Estimated by a model fitted to DFT

Compound; Symmetry; Case; Functional; Remark; Result
4H-silicon carbide; -; Cl atom occupying a Si lattice site neighboring a Re atom occupying a Si lattice site; estimated HSE; shallow levels aren't counted; ε(-2/-1) − Ev 2.87 eV
monoclinic hafnia; P2_1/c, no. 14; Sc atom occupying a Hf lattice site neighboring a Si atom occupying a Hf lattice site; surrogate HSE; shallow levels aren't counted; ε(0/+1) − Ev 0.5 eV